A fitted model's guesses for possibly hypothetical materials.

ML-r2SCAN+rVV10 run on Cs6Mg2Be4Ag3As7 (P-1), (111) surface finished: valence band maximum below the vacuum level = 2.89 eV
ML-r2SCAN run on BaTiTeO₆ (0001) surface (P312, trigonal) finished: valence band maximum below the vacuum level = 4.58 eV
ML-r2SCAN run on Cu2Mo4O13 (P-3m1), (0001) surface finished: valence band maximum below the vacuum level = 6.42 eV
ML-r2SCAN run on Ba₃Bi₂O₆ (011̄3) surface (P3̄m1, trigonal) finished: valence band maximum below the vacuum level = 4.00 eV
ML-r2SCAN+D4 run on GaGeSe (0001) surface (R3̄m, rhombohedral) finished: valence band maximum below the vacuum level = 5.19 eV
ML-r2SCAN run on MnV₄S₈ (101̄2) surface (P6₃/mmc, hexagonal) finished: valence band maximum below the vacuum level = 5.35 eV
ML-r2SCAN+rVV10 run on BaY₂CdSe₅ (112) surface (I4/mcm, tetragonal) finished: valence band maximum below the vacuum level = 5.60 eV
ML-r2SCAN run on Li₂Ca₃O₄ (101̄7) surface (R3̄m, rhombohedral) finished: valence band maximum below the vacuum level = 4.15 eV